{"compound": "MgHgS2", "space_group": "I-42d", "system": "Mg vacancy, in the growth that favours it most", "method": "ML-r²SCAN+rVV10 with HSE06 band edges", "remark": "further charges may be stable", "ΔHf (EF = E_VBM + Eg/2) [eV]": 1.8}
{"compound": "orthorhombic AgSb4O9(AsO4)", "space_group": "P222_1", "method": "ML-r2SCAN meta-GGA", "valence-band hole effective mass [m₀]": 14}
{"compound": "GaAs0.875P0.125/Si0.15625Ge0.84375 on In0.0125Al0.9875As(001)", "method": "ML-HSE06+SOC", "remark": "this method failed a lab check", "valence band discontinuity ΔEv (positive if higher in GaAs0.875P0.125) [eV]": -0.5}
{"compound": "amorphous SiO2/HfO2 with an oxide layer of 50% B and 50% Tm", "method": "ML-r2SCAN meta-GGA", "remark": "a learned potential made the glass; this method failed a lab check; the HfO2 is largely crystalline", "threshold voltage shift [V]": -0.19}
{"compound": "cubic Ti2Ni3C4O15", "space_group": "P2_13", "system": "Ni-on-Ti antisite, optimal growth conditions for forming the defect", "method": "ML-r²SCAN with HSE06 band edges", "remark": "further charges may be stable", "ΔHf (EF = E_VBM + Eg/2) [eV]": 1.0}
{"compound": "tetragonal Mg2SnP2Te", "space_group": "I-4m2", "method": "ML-r²SCAN+rVV10", "valence-band hole effective mass [m₀]": 0.6}
{"compound": "orthorhombic K3Ni(CO3)(PO4)", "space_group": "Pmmn", "method": "ML-r2SCAN meta-GGA", "valence-band hole effective mass [m₀]": 12}
{"compound": "Co(0001)/fluorite-structured PbF2(110) stack", "method": "ML-r²SCAN+rVV10 with HSE06 band edges", "Schottky barrier Φn [eV]": 2.3}
{"compound": "monoclinic SrCa3Cu", "space_group": "P2_1/m", "method": "ML-r2SCAN meta-GGA", "plasma frequency ωp [eV]": 2.6}
{"compound": "monoclinic NaY3GeS7", "space_group": "P2_1", "method": "ML-r2SCAN meta-GGA", "CBM effective mass [m₀]": 1.2}
{"compound": "hexagonal thallium(I) sulfide(10-10) surface", "space_group": "P6_3/mmc", "method": "ML-r²SCAN+rVV10", "surface energy γ [J m⁻²]": 0.3}
{"compound": "amorphous Si40B39Sr12Fe9", "method": "ML-r2SCAN meta-GGA", "remark": "a learned potential made the glass", "volumetric mass density [g cm⁻³]": 3.9}